{"compound": "Ru2O(VO4)2", "space_group": "Cmce", "system": "at 300 K", "method": "ML-r²SCAN", "lattice thermal conductivity κl in the absence of isotopic disorder [W/m-K]": 10.2}